1. amorphous iron-silicon-hydrogen (23 at.% Fe, 54 at.% Si and 23 at.% H, mass density 2.402 g cm⁻³): ML-r²SCAN+rVV10 (remark: a learned potential made the glass) modulus of elasticity in tension 140 GPa
2. MgPd₁₄Pt (P4/mmm): ML-DFT-r2SCAN shear modulus G 55 GPa
3. BaZrSi2 (Cmcm): ML-DFT-r2SCAN shear modulus G 43.9 GPa
4. Mg₂Cu₂In (P4/mbm): ML-DFT-r2SCAN room-temperature resistivity 7.9 μΩ-cm
5. La4Co4Ti (C2/m): ML-DFT-r2SCAN bulk elastic modulus 51.0 GPa
6. a-Sn₂₅.₂Zn₆.₄Si₃.₉O₆₄.₅: ML-r²SCAN+rVV10 (remark: a learned potential made the glass) modulus of elasticity in tension 115 GPa
7. MnRhPtGa (F-43m): ML-DFT-r2SCAN ΔEf -0.69 eV/atom
8. Sr₂Ca₄Co₃Mo₃O₁₈ (P2₁/c), for T = 300 K: ML-r²SCAN+U κ_lat without phonon-isotope scattering 2.96 W/(m K)
9. amorphous Y61Hf19Zr16Al4 oxide: ML-DFT-r2SCAN (remark: a learned potential made the glass) total dielectric constant (electronic + ionic) 19.5
10. Ca3WO6 (R-3), Zr on Ca's site: ML-DFT-HSE06 (remark: further charges may be stable) trap level Et − Ev (+/0) 4.24 eV
11. Ti₆PdC₄ (Cmcm): ML-DFT-r2SCAN room-temperature resistivity 37.6 μΩ-cm
12. Ag₃VSe₃S (R3m), arsenic incorporated on the sulfur sublattice (As_S): ML-r²SCAN+rVV10 with HSE06 band edges (remark: further charges may be stable) trap level Et − Ev (+/0) 0.01 eV
13. amorphous germanium-arsenic-antimony (14 at.% Ge, 12 at.% As and 74 at.% Sb): ML-r²SCAN+rVV10 (remark: a learned potential made the glass) mass density (ρ) 5.89 g/cm³
14. In₀.₁₈₇₅Al₀.₁₂₅Ga₀.₆₈₇₅As₀.₁₂₅P₀.₈₇₅–In₀.₅₆₂₅Al₀.₀₆₂₅Ga₀.₃₇₅As heterointerface, coherently strained to (001)-oriented GaSb: ML-HSE06 + SOC (remark: this method failed a lab check) barrier height for electrons going from the first layer to the second layer -0.41 eV
15. PbTiO₃ (Pbam): ML-DFT-r2SCAN average linear thermal expansion coefficient at room temperature 10.0 ppm/K
16. GaN–In₀.₁₈₇₅Al₀.₅Ga₀.₃₁₂₅N heterointerface, coherently strained to (0001)-oriented AlN: ML-HSE06 + SOC (remark: this method failed a lab check) barrier height for holes going from the first layer to the second layer 0.09 eV